PtSiS3 (P21/m) by ML-r2SCAN+rVV10 → ratio of bulk modulus to shear modulus 1.88